Properties predicted by machine learning for possibly hypothetical materials.

When Li<sub>2</sub>Mg<sub>3</sub>Si<sub>2</sub> (space group P4<sub>2</sub>mc, No. 105) is calculated with ML-r2SCAN, the mean electron effective mass is 0.33 electron masses. We ran ML-r2SCAN on Rb<sub>2</sub>PbMoO<sub>6</sub> (space group Fm-3m, No. 225) and found that its mean electron effective mass is 0.38 electron masses. We ran ML-r2SCAN on NaKTiS<sub>3</sub> (space group P2<sub>1</sub>/m, No. 11) and found that its mean electron effective mass is 2.19 electron masses. We ran ML-r2SCAN+rVV10 on CuScHfGe<sub>2</sub>Se<sub>6</sub> (space group Pmn2<sub>1</sub>, No. 31) and found that its mean electron effective mass is 0.76 electron masses. We ran ML-r2SCAN+rVV10 on NpTl<sub>2</sub>Zn<sub>2</sub>SnS<sub>7</sub> (space group P2/m, No. 10) and found that its mean electron effective mass is 4.8 electron masses. We ran ML-r2SCAN on Sr<sub>2</sub>DyRuO<sub>6</sub> (space group P2<sub>1</sub>/c, No. 14) and found that its mean electron effective mass is 0.92 electron masses. When ZnW3(PO4)6 (space group P-1) is calculated with ML-r2SCAN+U, the mean electron effective mass is 6.4 electron masses. We ran ML-r2SCAN+rVV10 on Cs<sub>3</sub>KPuSc<sub>3</sub>HgTe<sub>9</sub> (space group P-1, No. 2) and found that its mean electron effective mass is 11.9 electron masses. When MgCdSe<sub>2</sub> (space group Pc, No. 7) is calculated with ML-r2SCAN+rVV10, the mean electron effective mass is 0.186 electron masses. When Ba4Sb2O9 (space group P63/mmc) is calculated with ML-HSE06 with spin-orbit coupling where it matters, over all directions, the mean electron effective mass is 0.45 electron masses. When C<sub>9</sub>H<sub>9</sub>BN<sub>6</sub>O<sub>3</sub> (space group P-1, No. 2) is calculated with ML-r2SCAN+rVV10, the mean electron effective mass is 6.6 electron masses. When Cs(OF<sub>2</sub>)(PF<sub>6</sub>) (space group P1, No. 1) is calculated with ML-r2SCAN+rVV10, the mean electron effective mass is 19.3 electron masses. We ran ML-r2SCAN+rVV10 on Rb<sub>2</sub>CaThSe<sub>4</sub> (space group P2/m, No. 10) and found that its mean electron effective mass is 0.75 electron masses. When MgBeH<sub>4</sub> (space group Cmcm, No. 63) is calculated with ML-r2SCAN, the mean electron effective mass is 0.55 electron masses. When BaCoO<sub>2</sub> (space group I-42d, No. 122) is calculated with ML-r2SCAN+U, the mean electron effective mass is 0.92 electron masses. We ran ML-r2SCAN on YScO2Se (space group P21/m) and found that its mean electron effective mass is 1.05 electron masses. When lead(II) squarate (space group I4<sub>1</sub>/amd, No. 141) is calculated with ML-r2SCAN, the mean electron effective mass is 1.34 electron masses. We ran ML-r2SCAN+rVV10 on KRbPuTiSe<sub>4</sub> (space group P2/m, No. 10) and found that its mean electron effective mass is 4.4 electron masses. We ran ML-r2SCAN+U on Cs<sub>2</sub>K<sub>5</sub>Mo<sub>3</sub>O<sub>13</sub> (space group P2/c, No. 13) and found that its mean electron effective mass is 24.8 electron masses. We ran ML-r2SCAN+rVV10 on H<sub>11</sub>C<sub>13</sub>SN<sub>2</sub> (space group C2, No. 5) and found that its mean electron effective mass is 5.1 electron masses. We ran ML-r2SCAN on rubidium ruthenate(VI) (space group Pnma, No. 62) and found that its mean electron effective mass is 14.4 electron masses. We ran ML-r2SCAN+U on RbU<sub>2</sub>O<sub>5</sub>F (space group P4/mmm, No. 123) and found that its mean electron effective mass is 4.7 electron masses. We ran ML-r2SCAN+rVV10 on Ca<sub>3</sub>BiI<sub>3</sub> (space group P6<sub>3</sub>/mmc, No. 194) and found that its mean electron effective mass is 0.56 electron masses. We ran ML-r2SCAN+rVV10 on C<sub>12</sub>H<sub>6</sub>I<sub>4</sub>O<sub>4</sub>S (space group C2/c, No. 15) and found that its mean electron effective mass is 3.9 electron masses.